ML-r2SCAN+rVV10 predicts that trigonal Nd2O2Se(0001) on a tetragonal Ga2AsP(100) [zincblende (110)] substrate (remark: this method failed a lab check) has a work of separation of 0.81 J m-2. ML-r2SCAN+rVV10 gives tetragonal YSi2(001) on an orthorhombic InGaN2(110) [wurtzite (10-10)] substrate (remark: this method failed a lab check) a work of separation of 2.22 J m-2. ML-r2SCAN+rVV10 gives trigonal Ag2F(01-11) on an orthorhombic SrHfO3(001) substrate, lattice match 2 (remark: this method failed a lab check) a work of separation of 1.42 J m-2. ML-r2SCAN+rVV10 predicts that δ-Ni2Si(001) on an Al(111) (Fd-3m) substrate (remark: this method failed a lab check) has a work of separation of 3.36 J m-2. ML-r2SCAN+rVV10 predicts that P63/mmc Mg(0001) on P6/mmm ZrB2(10-11) (remark: this method failed a lab check) has a work of separation of 2.13 J m-2. ML-r2SCAN+rVV10 gives cubic GaP(111)B on a hexagonal Al5C3N(0001) substrate (remark: this method failed a lab check) a work of separation of 0.97 J m-2. ML-r2SCAN+rVV10 predicts that cubic ZrRh3(110) on a kesterite Cu2ZnSnS4(100) substrate (remark: this method failed a lab check) has a work of separation of 2.91 J m-2. ML-r2SCAN+rVV10 predicts that I-42d AgInSe2(103) on F-43m AlP(110), fit 2 (remark: this method failed a lab check) has a work of separation of 1.00 J m-2. ML-r2SCAN+rVV10 gives bcc K(110) on a rhombohedral ZnGeO3(0001) substrate (remark: this method failed a lab check) a work of separation of 1.09 J m-2. ML-r2SCAN+rVV10 gives orthorhombic Ru5Si3(010) on an orthorhombic LaOS(110) substrate, lattice match 3 (remark: this method failed a lab check) a work of separation of 1.58 J m-2. ML-r2SCAN+rVV10 predicts that cubic Cu3Au(110) on a rhombohedral AgScO2(0001) substrate (remark: this method failed a lab check) has a work of separation of 2.40 J m-2. ML-r2SCAN+rVV10 predicts that tetragonal CuAlS2(110) on a cubic SrTiO3(100) substrate (remark: this method failed a lab check) has a work of separation of 1.10 J m-2. ML-r2SCAN+rVV10 predicts that Fm-3m Li2S(110) on I-42d ZnCN2(110), fit 2 (remark: this method failed a lab check) has a work of separation of 0.71 J m-2. ML-r2SCAN+rVV10 predicts that rhombohedral Bi(0001) on a spinel ZnAl2S4(100) substrate (remark: this method failed a lab check) has a work of separation of 0.32 J m-2. ML-r2SCAN+rVV10 gives monoclinic NbAs2(10-1) on a rhombohedral Sb2TeSe2(0001) substrate (remark: this method failed a lab check) a work of separation of 0.35 J m-2. ML-r2SCAN+rVV10 predicts that Fd-3m NdMg2(111) on Fm-3m Cu(111) (remark: this method failed a lab check) has a work of separation of 2.60 J m-2.